amorphous Sb46P9Te45 was studied in ML-r2SCAN+rVV10 (remark: a learned potential made the glass), where its density (d) equals 5.76 g/cm^3.
Within ML-r2SCAN+rVV10, Ga43Te57 glass (remark: a learned potential made the glass) is found to have a density (d) of 5.36 g/cm^3.
Within ML-r2SCAN, glassy Co89Na11 (remark: a learned potential made the glass) is found to have a density (d) of 7.47 g/cm^3.
Sb32Si22Se46 glass was studied in ML-r2SCAN+rVV10 (remark: a learned potential made the glass), where its density (d) equals 4.35 g/cm^3.
Within ML-r2SCAN+rVV10, As9Te40Se51 glass (remark: a learned potential made the glass) is found to have a density (d) of 5.00 g/cm^3.
Within ML-r2SCAN+rVV10, 68.4MgO-28HfO2-3.6Y2O3 glass (mol%) (remark: a learned potential made the glass) is found to have a density (d) of 5.48 g/cm^3.
Within ML-r2SCAN+rVV10, 70.4SiO2-11.7La2O3-17.9ZrO2 glass (mol%) (remark: a learned potential made the glass) is found to have a density (d) of 3.75 g/cm^3.
Within ML-r2SCAN+rVV10, 51.3ZnO-35.9GeO2-10.3SiO2-2.6Ga2O3 glass (mol%) (remark: a learned potential made the glass) is found to have a density (d) of 4.69 g/cm^3.
amorphous Al75Ta25 oxynitride with 49% N was studied in ML-r2SCAN+rVV10 (remark: a learned potential made the glass), where its density (d) equals 5.25 g/cm^3.
Within ML-r2SCAN+rVV10, Si11Se66As23 glass (remark: a learned potential made the glass) is found to have a density (d) of 4.01 g/cm^3.
Within ML-r2SCAN+rVV10, amorphous Zr84Nb16 oxide (remark: a learned potential made the glass) is found to have a density (d) of 5.42 g/cm^3.
Ge27W42As31 glass was studied in ML-r2SCAN+rVV10 (remark: a learned potential made the glass), where its density (d) equals 10.90 g/cm^3.
amorphous Ta71Nb25Al4 oxide was studied in ML-r2SCAN+rVV10 (remark: a learned potential made the glass), where its density (d) equals 6.46 g/cm^3.
Ti0.89B0.06Si0.05O1.635N0.223 glass was studied in ML-r2SCAN+rVV10 (remark: a learned potential made the glass), where its density (d) equals 3.84 g/cm^3.
Within ML-r2SCAN+rVV10, amorphous Hf37Zr32Al31 oxide (remark: a learned potential made the glass) is found to have a density (d) of 6.54 g/cm^3.
Within ML-r2SCAN+rVV10, 77Ta2O5-23Bi2O3 glass (mol%) (remark: a learned potential made the glass) is found to have a density (d) of 7.93 g/cm^3.